Surrogate-model predictions:

| crystal | space group | system | method | remark | result |
|---|---|---|---|---|---|
| cubic GaN (110)/tetragonal MoO2 (101) | - | - | ML-r2SCAN+rVV10 | this method failed a lab check | work of separation 2.18 J/m² |
| tetragonal K2NiO2(110) | I4/mmm, #139 | - | an ML model of the study of adsorption in HSE06+D4 (starting from r2SCAN's structures) | - | adsorption energy of CO by HSE06+D4 -0.60 eV |
| Ta2B on top of InGaP2 (001) | - | - | ML-r2SCAN | - | interface energy 0.75 J/m² |
| cubic Ba6Ta7O16 | I-43d, #220 | - | ML-r2SCAN | - | shear modulus 74 GPa |
| La6SnP2Se3 | Fm-3m | (331) surface | ML-r2SCAN+rVV10 | - | work function 2.88 eV |
| TiAl (101)/Mg2SiO4 (100) | - | - | ML-r2SCAN+rVV10 with HSE06 band edges | - | electron barrier 2.63 eV |
| TlP3O8 | P-3 | (0001) surface | ML-r2SCAN | - | ionization energy 6.70 eV |
| amorphous SiO2/HfO2 with a mixed-oxide dipole layer (75% Al, 25% Pb) | - | - | ML-r2SCAN | a learned potential made the glass; this method failed a lab check; the HfO2 is largely crystalline | threshold shift -0.209 V |
| CuP4N7 | Pmn21 | (110) surface | ML-r2SCAN | - | ionization energy 5.67 eV |
| Ti2Ga on top of diamond (111) | - | - | ML-r2SCAN with HSE06 band edges | this method failed a lab check | electron barrier 3.90 eV |
| AgMg5O6 | C2/m | - | ML-r2SCAN | - | static dielectric constant 12.8 |
| VRh on top of AlSb (110) | - | - | ML-r2SCAN with HSE06 band edges | this method failed a lab check | electron barrier 0.95 eV |
| cubic Cs2NaErCl6 | Fm-3m, #225 | S_i defect, under the most favorable growth conditions for the defect | ML-r2SCAN+rVV10 with HSE06 band edges | further charges may be stable | formation energy with Fermi level in mid gap 2.40 eV |
| cubic Ti7NbC8 | Fm-3m, #225 | Ti and C on each other's sites, charge: 0 | ML-r2SCAN | - | energy to exchange two nearby atoms 10.47 eV |
| TiH2 (101) on a K2Te (110) substrate | - | - | ML-r2SCAN+rVV10 with HSE06 band edges | this method failed a lab check | electron barrier 0.59 eV |
| Mn2VO6 | P42/mnm | - | ML-r2SCAN+U, with HSE06's ε∞ | - | static dielectric constant 27.2 |
| cubic Sr3Pt6Zn2 | Im-3m, #229 | - | ML-r2SCAN | - | predicted band gap 0.00 eV |
| rhombohedral ScW2N5 | R32, #155 | - | ML-r2SCAN | - | electronic permittivity by r2SCAN 9.7 |
| a-Ba0.89Si0.11 | - | - | ML-r2SCAN+rVV10 | a learned potential made the glass | formation energy -0.18 eV/atom |
| Zr3Cu4Si2 on CdZnTe2(110) | - | - | ML-r2SCAN with HSE06 band edges | this method failed a lab check | electron barrier 0.45 eV |
| trigonal Rb3AgCa2Cl8 | P-3m1, #164 | - | ML-r2SCAN+U+rVV10 | - | electron effective mass 0.50 electron masses |
| PbHfxSn1−xO3 (x = 0.5)/SrHfO3 heterostructure, strained to PbHfO3 (001) | - | - | an ML model of a dielectric-dependent hybrid+SOC | this method failed a lab check | hole barrier from the first layer into the second 1.07 eV |
| orthorhombic TiZn2Cu(001) | Pmmn, #59 | - | ML-RPBE | - | adsorption energy of H by RPBE -0.23 eV |
| non-crystalline Sn0.56Mg0.32Ge0.12O1.68 | - | - | ML-r2SCAN+rVV10 | a learned potential made the glass | Young's modulus 123 GPa |